# Output of a DFT surrogate for materials that may not exist (not simulated directly)

We ran ML-r²SCAN on HfO6Sn2Zr (R-3, rhombohedral) and found that its net magnetic moment μ is 0.000 μB per atom.